Q: What does ML-HSE06 give for P vacancy in Be2SnSiP4 (I-4) (remark: further charges may be stable)?
A: The transition level above valence band (+1/0) is 0.92 eV.

Task: estimate the ML-r²SCAN with HSE06 band edges result for an I dopant on an O site in orthorhombic Ba3Zn2O5 (Ccce) (remark: further charges may be stable).
Answer: transition level above valence band (+1/0) 3.30 eV

Q: What does ML-r²SCAN with HSE06 band edges give for Mn on Li's site in Li2SiSe3 (Cmc21) (remark: further charges may be stable)?
A: The transition level above valence band (+1/0) is 2.51 eV.

Task: estimate the ML-r²SCAN with HSE06 band edges result for Mg on Zr's site in ZrO2 (Pbca) (remark: further charges may be stable).
Answer: transition level above valence band (+1/0) 1.00 eV